Estimates from a network trained on simulations for known or invented materials (not simulated directly)

La3Cu2Zr (Cmmm)
functional: ML-r2SCAN
imaginary part of the dielectric constant due to interband transitions at 1 eV: 43.6